Estimates, from a fitted model

Columns: ML-estimated band-gap energy [eV]; ML-estimated Young's modulus [GPa]
BiRbTe2 = 0.58, 38.9
Ba₀.₉₅Sr₀.₀₅Al₂Ge₂O₈ = 5.73, 90
H₇Mg₂MnYb = 1.51, 109
Ba₀.₄Sr₁.₆CoWO₆ = 2.41, 158
Cs₂AgBiBr₀.₈₂I₅.₁₈ = 1.97, 20.9
As₂CaO₈Zn₂ [P2₁/c] = 4.47, 70
Ca₂Sb₂Zn = 0.71, 61
NbTl3Se4 = 1.73, 22.1
Gd₂Li₂Sb₂Se₉ = 1.10, 44.7
Ca₀.₃Zn₀.₇O = 3.79, 90
La₀.₄Al₀.₆N = 3.37, 215
Bi2Te2.05Se0.95 = 0.25, 47.7
As₂Cl₃La₅S₈.₉₈Se₀.₀₂ = 2.86, 58
NaEr0.7Sm0.3SiS4 = 3.24, 48.0
As₂Cu = 0.99, 105
BiTeBr₀.₂I₀.₈ [P3m1] = 0.43, 26.8
RbScTe3Zn = 1.38, 36.1
BaSSiTe = 1.90, 42.9
K2Sn(SeS3)2 = 2.11, 26.7
Lu₀.₃₅La₀.₆₅VO₄ = 3.39, 114
As₂Cu₄S₉ = 1.57, 61
RbK2VBr6 = 2.10, 16.3
C₉O₉Ru₂Ti = 2.96, 32.4
Ca₃S₄ [P4₂/mbc] = 2.67, 71
In₃S₆Sc = 1.56, 71
DyKO₉S₂ = 7.39, 58
CsLu₇Te₁₁ = 1.05, 48.8
Cd0.13Hg0.87Te = 0.14, 37.7
BiBrHgSe₂ = 1.54, 33.4
Cs₂AgBiBr₅.₉₂I₀.₀₈ = 2.16, 23.0
Na0.95H0.05MnC3N3 = 2.81, 36.9
AlCs2.55Te3Tl0.45 = 2.34, 17.7